Approximate values: calculated results with some random noise added.

The predicted change in electron Schottky barrier height for Se for Si in plane 2 (site 1, with 4 Si as neighbours) at a contact of amorphous Ti0.33Si0.67 on Si, sample 3, using approximate r²SCAN (Ansatz, unrelaxed), is about -0.55 eV.
Here the change in electron Schottky barrier height for the As-for-Ge substitution on the amorphous side of the Ti0.33(Si,Ge)0.67/Si0.5Ge0.5 junction (sample 2, site 5, local environment: 5 Ti, 1 Ge, 1 Si) is given by approximate HSE06 (VASP, unrelaxed, k points: 2) as 0.0 eV.
The entry for Sn in a void of the film (site 1, with 4 Ti and 5 Si as neighbours) at a contact of amorphous Ti0.50Si0.50 on Si, sample 23 records the approximate r²SCAN (VASP, relaxed, k points: 4, spin orbit: False) change in electron Schottky barrier height as -0.33 eV.
With exchange and correlation described by approximate HSE06+SOC, the change in electron Schottky barrier height for the S-for-Si substitution in layer 3 of a-Ti0.50(Si,Ge)0.50/Si0.5Ge0.5 interface sample 13 (site 2, NN: 1 Ge + 3 Si) is -0.6 eV.
Approximate HSE06 (VASP, unrelaxed) | P for Si in plane 5 (site 8, with 4 Si as neighbours) at a contact of amorphous Ti0.50Si0.50 on Si, wide sample 1 | change in electron Schottky barrier height | -0.41 eV
This section concerns the a-Ti0.50Si0.50/Si contact with Si-site P in the film (wide sample #4, site #1, neighbors 2 × Ti, 4 × Si), whose change in electron Schottky barrier height in approximate HSE06+SOC is about 0.02 eV.
Approximate r²SCAN (VASP, relaxed, spin orbit: False) | substitutional In on Si site 1 (1 Ti and 4 Si neighbors) in layer 2 of the a-Ti0.50Si0.50/Si interface (sample 2) | change in electron Schottky barrier height | about 0.2 eV
[approximate HSE06+SOC] The change in electron Schottky barrier height for the Se-for-Si substitution in layer 5 of a-Ti0.33(Si,Ge)0.67/Si0.5Ge0.5 interface sample 4 (site 1, NN: 1 Ge + 3 Si) is -0.6 eV.
If approximate r²SCAN (VASP, unrelaxed, k points: 2) is used for substitutional As at the Ge site with 8 Ti and 1 Si neighbours (site 7) in the amorphous layer of the a-Ti0.62(Si,Ge)0.38/Si0.5Ge0.5 contact (sample 1), the resulting change in electron Schottky barrier height is about 0.06 eV.
The change in electron Schottky barrier height for substitutional C on Ge site 3, coordinated by 1 Ti, 2 Ge and 1 Si, in atomic layer 1 of the Si0.5Ge0.5/amorphous Ti0.33(Si,Ge)0.67 interface (sample 2), according to approximate r²SCAN (VASP, relaxed), is about 0.02 eV.
For Ga for Si in the film (site 20, with 6 Ti and 4 Si as neighbours) at a contact of amorphous Ti0.50Si0.50 on Si, wide sample 3, the change in electron Schottky barrier height expected from approximate HSE06+SOC is 0.04 eV.
